Estimated by a model fitted to DFT

[ML-HSE06] monoclinic HfO2, substitutional Nb on the Hf site directly beside the Co interstitial: fixed-charge binding energy for Nb_Hf(-1) + Co_i(0) → Nb_Hf–Co_i(-1) = 0.41 eV